Surrogate-model predictions

compound, method, remark, result
Ag2F(10-10) grown on cubic CuI(100), ML-predicted r2SCAN+rVV10, this method failed a lab check: work of separation, ideal work of separation (W_sep) 0.72 J/m^2
Li2Te(111) grown on Mg3Sb2(10-11), ML-predicted r2SCAN+rVV10, -, ideal work of separation (W_sep) 0.62 J/m^2
Bi(0001)–C40-structured VSi2(0001) interface, ML-predicted r2SCAN+rVV10, "this method has passed no lab check, and failed one on pairs that react", separation work 0.99 J/m^2
LaB6(111) grown on ZnGa2O4(111), ML-predicted r2SCAN+rVV10, this method failed a lab check: work of separation, ideal work of separation (W_sep) 1.91 J/m^2
Er(10-10) grown on Ta2O5(100), ML-predicted r2SCAN+rVV10, this method failed a lab check: work of separation, ideal work of separation (W_sep) 2.71 J/m^2
Pd3Sn(110) grown on ilmenite-type CaSnO3(01-12), ML-predicted r2SCAN+rVV10, this method failed a lab check: work of separation, ideal work of separation (W_sep) 1.35 J/m^2
CaTi2O4(001) grown on NiCl2(0001), ML-predicted r2SCAN+rVV10, this method failed a lab check: work of separation, ideal work of separation (W_sep) 0.81 J/m^2
YPd3(110) grown on Sc3InN(100), ML-predicted r2SCAN+rVV10, -, ideal work of separation (W_sep) 3.24 J/m^2
tetragonal YSi2(101) grown on AuI(001), ML-predicted r2SCAN+rVV10, this method failed a lab check: work of separation, ideal work of separation (W_sep) 0.89 J/m^2
Ag(111)–sinoite-structured Si2N2O(110) interface, ML-predicted r2SCAN+rVV10, this method failed its lab check, separation work 1.17 J/m^2
In2Ge2O7(010) grown on CeO2(111), ML-predicted r2SCAN+rVV10, -, ideal work of separation (W_sep) 1.15 J/m^2
CoAl(110)–CrB-structured TaB(111) interface, ML-predicted r2SCAN+rVV10, "this method has passed no lab check, and failed one on pairs that react", separation work 4.17 J/m^2
Tc(10-10) grown on Ir3Si4(100), ML-predicted r2SCAN+rVV10, -, ideal work of separation (W_sep) 4.22 J/m^2
CuAu3(111) grown on MgMoN2(0001), ML-predicted r2SCAN+rVV10, this method failed a lab check: work of separation, ideal work of separation (W_sep) 2.33 J/m^2
Sr2Nb5O9(001) grown on AuSn(10-11), ML-predicted r2SCAN+rVV10, -, ideal work of separation (W_sep) 1.22 J/m^2
Pm-3m ScRh3(110) on I4/mmm TiAl3(001), ML-predicted r2SCAN+rVV10, -, ideal work of separation (W_sep) 4.77 J/m^2